1. non-crystalline Al₀.₇Sc₀.₃O₁.₅: ML-r2SCAN+rVV10 (remark: a learned potential made the glass) density 3.3 g/cm³
2. a-B₅Co₂₆Fe₅₂Ta₁₇: ML-r²SCAN (remark: a learned potential made the glass) density 10.2 g/cm³
3. non-crystalline In₅Sb₁₀Se₈₅: ML-r2SCAN+rVV10 (remark: a learned potential made the glass) density 4.6 g/cm³
4. a-Co₂₇Fe₂₂Ni₄₁Sc₁₀: ML-r²SCAN (remark: a learned potential made the glass) density 7.8 g/cm³
5. amorphous Zr54Y40Ti6 oxide: ML-r2SCAN+rVV10 (remark: a learned potential made the glass) density 5.3 g/cm³
6. amorphous Bi55Mo25Si20 oxide: ML-r2SCAN+rVV10 (remark: a learned potential made the glass) density 6.7 g/cm³
7. amorphous S oxynitride with 58% N: ML-r2SCAN+rVV10 (remark: a learned potential made the glass) density 2.9 g/cm³
8. non-crystalline Nb₀.₆₈Sr₀.₃₂O₂.₀₂: ML-r2SCAN+rVV10 (remark: a learned potential made the glass) density 4.5 g/cm³